PbMg2Cl6 (space group P-31m) by ML-r²SCAN => bulk modulus 36 GPa
NaGaO2 (space group Pbca) by ML-r²SCAN => bulk modulus 75 GPa
Pr3Cu3Bi4 (space group I-43d) by ML-r²SCAN => bulk modulus 71 GPa
HfBi2 (space group Pnnm) by ML-r²SCAN => bulk modulus 78 GPa
Mo3Pt2C2 (space group R-3m) by ML-r²SCAN => bulk modulus 288 GPa
Au2Hf2O5 (space group C2) by ML-r²SCAN => bulk modulus 137 GPa
CdSb2I2 (space group R-3m) by ML-r2SCAN+D4 => bulk modulus 19 GPa
ordered In0.75Al0.25Bi (space group I-42m) by ML-r2SCAN+rVV10 => bulk modulus 39 GPa
Ba4SrGe3 (space group I4/mcm) by ML-r²SCAN => bulk modulus 27 GPa
Cs2LiIrH6 (space group P212121) by ML-r²SCAN => bulk modulus 16 GPa
Ta3TiBe12Al (space group Amm2) by ML-r²SCAN => bulk modulus 163 GPa
Hf2As4O11Cl6 (space group C2/m) by ML-r2SCAN+rVV10 => bulk modulus 21 GPa
Ac2MgSiN4 (space group I-4) by ML-r2SCAN+rVV10 => bulk modulus 126 GPa
Nb5CoFe4 (space group I4mm) by ML-r²SCAN => bulk modulus 178 GPa
SrLi2In5 (space group Immm) by ML-r²SCAN => bulk modulus 37 GPa
Ga5O6N (space group C2/m) by ML-r2SCAN+rVV10 => bulk modulus 192 GPa